Estimates, from a fitted model

Columns: ML-estimated bulk modulus K [GPa]; ML-estimated shear modulus [gigapascals]
LaGeC | 82 43.2
calcium silver fluoride (CaAgF3) | 70 26.5
Al0.1Fe1.9GeO4 | 158 55
V3Sb2Cl25 | 8.7 5.0
copper zirconium fluoride (CuZrF6) | 11.7 18.5
barium neodymium oxide (Ba4Nd6O13) | 102 47.3
potassium iron chloride (K3FeCl5) | 20.0 9.3
LiClO3 | 27.4 15.5